Surrogate-model predictions

At the ML-estimated HSE level, the Hf-F pair (Hf_Ga–F_N) in GaN shows a binding energy (positive if they attract) (F_N(0) + Hf_Ga(+1) → F_N–Hf_Ga(+1)) of 0.52 eV.